Estimates from a network trained on simulations for real and hypothetical materials (not first-principles results)

Crystal, Method, Remark, Result
a-La0.8Ga0.2O1.5/GaN, ML-r2SCAN with hybrid band edges, a learned potential made the glass; this method failed a lab check, conduction band offset (La0.8Ga0.2O1.5 minus GaN) 1.65 eV
a-ZnO/4H-SiC, ML-r2SCAN with hybrid band edges, a learned potential made the glass; this method failed a lab check, conduction band offset (ZnO minus 4H-SiC) -1.85 eV